README: all listed values are machine-learned estimates of what the stated method would give and should not be cited as calculations or measurements. Some random noise has been added.

The ML-HSE06 prediction for the binding energy of the complex (energy released on pairing) for neutral defects of Nb on Cu's site next to interstitial Ti in Cu2O (Pn-3m) is 1.4 eV.
ML-HSE06 E$_{bind}$ for neutral pair from neutral constituents (energy cost of separating the pair) for the F-Ta pair (F$_{i}$–Ta$_{i}$) in cubic boron monoarsenide: 1.53 eV.
With the ML-HSE06 functional, the complex binding energy for neutral pair from neutral constituents (> 0 is attractive) for cobalt at an interstitial site neighboring substitutional phosphorus on the silicon site (Coᵢ–P_Si) in 4H-carborundum (P6₃mc, hexagonal) works out to 1.1 eV.
For silicon at the sulfur position paired with a boron interstitial defect (Si_S–B_i) in zinc blende ZnS, we find the ML-HSE06 association energy for neutral pair from neutral constituents (energy released on pairing) to be 4.6 eV.
The table lists the ML-HSE06 binding energy E_b (neutral defects, isolated defects minus complex) for the Al-Au pair (Al_i–Au_La) in rhombohedral LaAlO3 as 7.58 eV.
Question: For the vacancy–Ag complex (Va_O–Agᵢ) in ZrSiO₄ (No. 141), what is the binding energy for neutral defects (positive if bound) in ML-HSE06? Answer: 3.5 eV.
